compound & space group & case & theory & remark & result \\
\hline
CuInSn$_2$As$_4$ & I$\bar{4}$ & neutral Cu vacancy (VCu), copper-rich environment & ML-r2SCAN & - & E$_f$ 0.66 eV \\
HfSi$_2$/4H-SiC(000$\bar{1}$) Schottky junction & - & - & ML-r2SCAN & - & interface energy per unit area 1.71 J/m2 \\
RbLiSiF$_6$ & P312 & - & ML-r2SCAN & - & m$_h$* 26.3 m_0 \\
Rb$_2$In$_3$WN$_{11}$ & R$\bar{3}$ & - & ML-r2SCAN & - & estimated band gap 1.80 eV \\
TaNb$_4$W$_3$ & Pmna & - & ML-r2SCAN & - & shear modulus μ 58 GPa \\
RaCaMgWO6 & F-43m & - & ML-r2SCAN & - & m$_h$* 2.18 m_0 \\
amorphous Y58Sr33Si9 oxide & - & - & an ML model of a learned potential & - & mass density ρ$_m$ 4.55 g/cm^3 \\
NaTi12Se16 & P-1 & (-111) surface & an ML model of the study of adsorption in HSE06+D4 (starting from r2SCAN's structures) & - & ΔE_H* (HSE06+D4) -0.57 eV \\
junction between Al$_{0.8125}$Ga$_{0.1875}$As$_{0.9375}$Sb$_{0.0625}$ and Al$_{0.4375}$In$_{0.5625}$As on a (001) GaAs substrate & - & - & ML-HSE06+SOC & this method failed a lab check & E$_c$(In$_{0.5625}$Al$_{0.4375}$As) - E$_c$(Al$_{0.8125}$Ga$_{0.1875}$As$_{0.9375}$Sb$_{0.0625}$) -0.18 eV \\
junction between β-Al$_{0.25}$In$_{0.25}$Ga$_{1.5}$O$_3$ and β-Ga$_{0.5}$Al$_{1.5}$O$_3$ on a (010) β-Ga$_2$O$_3$ substrate & - & - & an ML model of a dielectric-dependent hybrid+SOC & this method failed a lab check & E$_c$(β-Al$_{1.5}$Ga$_{0.5}$O$_3$) - E$_c$(β-Al$_{0.25}$In$_{0.25}$Ga$_{1.5}$O$_3$) 1.47 eV \\
BaTe$_3$ & P$\bar{4}$2$_1$m & Sb on the Te site (SbTe) & ML-HSE06 & further charges may be stable & trap level E$_t$ − E$_v$ (0/-1) 0.58 eV \\
NaHg$_2$InTe$_4$(100) & I222 & - & ML-r2SCAN & - & ionisation energy 5.67 eV \\
Si$_3$Bi$_2$Sb$_6$ & R$\bar{3}$m & Sb vacancy diffusion, path: the easiest & ML-r2SCAN+rVV10 on a learned potential's paths & - & migration energy barrier 0.83 eV \\
Ca$_3$LaMn$_3$Bi$_2$O$_{15}$ & P$\bar{1}$ & - & ML-r2SCAN+U & - & electron band mass 1.81 m_0 \\
SnNbO4 & Cmmm & - & ML-HSE06 & - & ion-clamped dielectric constant 5.13 \\
LaAlSb$_2$ & I$\bar{4}$2d & - & ML-HSE06+D3 & - & formation energy per atom -0.73 eV/atom \\
Sr$_8$As$_5$Br(103) & I$\bar{4}$ & - & ML-r2SCAN+rVV10 & - & surface energy σ 0.79 J/m2 \\
ZrGe$_2$(010) [Cmcm] on RbF(100) [Fm$\bar{3}$m], lattice match 2 & - & - & ML-r2SCAN+rVV10 with HSE06 band edges & this method failed a lab check & electron injection barrier 0.78 eV \\
BaW2TeO9 & P21 & Nb on W's site, in the growth that favours it most & ML-r2SCAN with HSE06 band edges & further charges may be stable & ΔH$_f$ (E$_F$ = E$_{VBM}$ + E$_g$/2) 1.01 eV \\
Si$_{11}$H$_{11}$ClN$_4$O$_2$ & P1 & - & ML-r2SCAN+rVV10 & - & electron band mass 2.13 m_0 \\
monoclinic Ag₂CuSnSe₃S & Cm, #8 & - & ML-r2SCAN+rVV10 & - & estimated band gap 0.00 eV \\
α-cristobalite-structured SiO$_2$(001) with a Cu(111) overlayer & - & - & ML-r2SCAN+rVV10 with HSE06 band edges & - & electron injection barrier 3.45 eV \\
monoclinic La₈NbAgSe₆O₁₂ & Cc, #9 & - & ML-r2SCAN & without LO-TO splitting & top zone-centre optical mode 662 cm⁻¹ \\
Be2Fe4CoCu & F-43m & - & ML-r2SCAN & - & estimated band gap 0.00 eV \\
Cu$_2$Ga$_2$O$_5$ & P$\bar{1}$ & - & ML-HSE06 & - & static k value 10.1 \\
Y$_4$TiN$_5$(101) & C2/m & - & ML-r2SCAN & - & E$_{vac}$ − E$_F$ 1.90 eV \\
I41/amd TiO2(112) on P213 ZrOS(100), fit 2 & - & - & ML-r2SCAN+rVV10 & this method failed a lab check & interface separation energy 1.75 J/m2 \\
indium in aluminum at 450 K & - & - & ML-r2SCAN & - & grain-boundary segregation free energy ΔG$_{seg}$ -0.52 eV \\
Ba$_2$Pd$_{10}$H & Cmm2 & - & ML-r2SCAN & - & formation energy per atom -0.36 eV/atom \\
AuIn$_2$(111)/single-layer GaTe junction & - & - & ML-r2SCAN+rVV10 & - & energy per unit area to separate the interface into unrelaxed slabs 0.33 J/m2 \\
amorphous Ge14Ga18S68 & - & - & ML-r2SCAN+D3 & a learned potential made the glass & estimated band gap (tail states excluded) 2.05 eV \\
VWMo & I4mm & - & ML-r2SCAN & - & resistivity ρ at 300 K 5.1 uOhm cm \\